Estimates, from a fitted model

# ML-estimated bandgap [electron-volts]; ML-estimated low-frequency dielectric constant; ML-estimated Debye characteristic temperature [K]; ML-estimated volume per atom [Å^3]
Na4Mg(AsS3)2: 2.7 10.4 267 22
Ba2As1.1Bi0.9S5: 1.7 26.0 218 27
SrBe3Cd2Sb4: 0.48 21.2 246 24
Zn2SnSb2: 0.36 28.7 222 26
Cd0.6Pb0.4Se: 1.2 27.4 158 28
Be2TiYb2O7: 3.8 21.1 551 10.6
Sn3Fe2As6S20: 1.4 14.0 231 23
K2Ba3V4S14: 1.5 11.5 213 25
CsGeI2Br: 1.8 16.2 130 40
P21/m Dy3NdS6: 2.3 17.7 283 23
ReKTeO3: 2.3 9.4 192 20
Ba2As1.4Sb0.6S5: 1.9 16.2 216 27
Sn0.86Ca0.14Se: 0.79 64 210 27
R-3 CdBr3: 3.5 8.6 140 30
KEuSiSe4: 1.4 10.2 170 28
YbB(NbO4)2: 4.2 18.8 500 11.0
CdZrS0.24Se2.76: 1.3 30.3 211 25
VNa2O2F3: 3.7 6.3 376 13.2
C2/m Mg3H16N2O16: 4.7 5.3 415 9.2
Rb3Ca0.99Ce0.01P2O8: 7.3 8.2 369 15.6
Fe2S2O7: 3.5 7.6 466 11.9
Bi2ScLiO5: 3.1 32.6 303 14.2
NaYb0.4Tm0.6O2: 4.4 13.7 413 13.2
Bi0.71Dy0.29VO4: 2.6 28.3 327 13.8
BiCsTe2: 0.54 32.6 145 40
Na2BaC2O6: 5.7 7.8 335 13.1
Bi4(SeS)3: 0.75 86 178 26
Pnma NbLi3S4O16: 3.9 7.5 372 12.8
Ni2Ga4K2Se9: 1.3 10.7 189 25
Mo0.27W0.73S2: 2.1 11.5 274 17.7
KYOSe: 3.7 11.6 302 22
MoSnCs2O6: 3.4 12.5 275 18.1